# Estimates from a network trained on simulations for materials that may not exist

ScPd2Ga contact on AlGaN2(000-1) / ML-r2SCAN with HSE06 band edges (remark: this method failed a lab check) / Schottky barrier to the conduction band: 1.60 eV
rhombohedral TaMg3Li3O7 (R3) / ML-r2SCAN+U+rVV10 / compression modulus: 131 GPa
orthorhombic Ag2SiSb2S (Cmc2_1) / ML-r2SCAN / isotopically pure average lattice thermal conductivity at 300 K (r2SCAN, BTE): 0.67 W/(m·K)
ScAlN2(010) (Pmc2_1) [wurtzite (10-10)] grown on SnTe(100) (Fm-3m) / ML-r2SCAN+rVV10 with HSE06 band edges / valence band lineup (ScAlN2 measured from SnTe): -2.33 eV
tetragonal tin (I4_1/amd), Ni as a dilute alloying solute / ML-r2SCAN / solution energy relative to the elemental solute: 0.56 eV
tetragonal MoV4Sb4 (I4/m) / ML-r2SCAN / formation energy from the elements: -0.19 eV/atom
tetragonal Ga4CoTiSi (P4/mmm) / ML-PBEsol / electrical resistivity at 300 K: 24.4 μΩ-cm
rhombohedral ZrGa2Cl6 (R-3) / ML-r2SCAN+D4 / compression modulus: 13.0 GPa
non-crystalline Ag0.14Se0.86 / ML-r2SCAN (remark: a learned potential made the glass) / static relative permittivity εr: 15.8
monoclinic Zr4MgC4S (C2) / ML-r2SCAN+rVV10 / compression modulus: 183 GPa
Au3Zn on Ge(001) / ML-r2SCAN / γ_int: 0.57 J/m2
ReGeS homobilayer / ML-r2SCAN+rVV10 (remark: this method failed a lab check) / reversible work of separation per unit interface area: 0.414 J/m2
tetragonal Zr2Cu3GeIr2Rh2 (P-42m) / ML-r2SCAN / compression modulus: 204 GPa
monoclinic Ca2SiTe2S2 (P2_1/m) / ML-r2SCAN+rVV10, without spin-orbit coupling, averaged at 300 K, over all directions / average hole effective mass: 0.49 m_0
Sc2Sb contact on GaN(0001) / ML-r2SCAN with HSE06 band edges (remark: this method failed a lab check) / Schottky barrier to the conduction band: 0.44 eV
non-crystalline In0.79Al0.13Ge0.08O1.54 / ML-r2SCAN+rVV10 (remark: a learned potential made the glass) / ΔE_form: -1.96 eV/atom
tetragonal GaInAs2 (P-4m2), hydrogen interstitial (H_i) / ML-DD-RSH-CAM (remark: further charges may be stable) / (0/+) charge transition level above the VBM: 0.77 eV
monoclinic Si8ZnIn2 (C2/m) / ML-r2SCAN / estimated band gap: 0.00 eV
triclinic Al6In6Ra3Si6O32F2 (P-1) / ML-r2SCAN / compression modulus: 114 GPa
monolayer MoTe2 on VSe2 / ML-r2SCAN+rVV10 / unrelaxed work of separation W_sep: 0.34 J/m2
(10-11)-oriented rhombohedral Bi4Sn3Pd3 surface (R-3) / ML-r2SCAN+rVV10 / surface energy γ: 0.68 J/m2
Hf(0001)/LiYF4(101) / ML-r2SCAN+rVV10 with HSE06 band edges / Schottky barrier to the conduction band: 3.17 eV
monoclinic Mn2NiO6 (C2/m) / ML-r2SCAN+U / estimated band gap: 1.48 eV
Sc5Ir4Au (P4/mmm) / ML-r2SCAN / estimated band gap: 0.00 eV